Predictions of a model fitted to DFT for known or invented materials (not calculations):

Task: estimate the ML-r²SCAN result for orthorhombic AlTa6Mn5 (space group Immm).
Answer: reflectance at 633 nm 58.1 %

Task: estimate the ML-r²SCAN result for hexagonal Ba3Ca3Ni14B4 (space group P-62m).
Answer: reflectance at 633 nm 53.1 %